Estimates for ideal, clean interfaces

Formula  Functional  Remark  Work of separation W_sep [J/m²]
film of LaTe (100) on ε-GaSe (0001)  ML-predicted r²SCAN+rVV10  this method failed a lab check: work of separation  0.46
film of TaB (111) on Hf3Si2 (110)  ML-predicted r²SCAN+rVV10  -  4.53